{"compound": "orthorhombic Sr5Ac3ScRu2N11", "space_group": "Amm2, #38", "method": "ML-r2SCAN meta-GGA", "static permittivity": 26.8}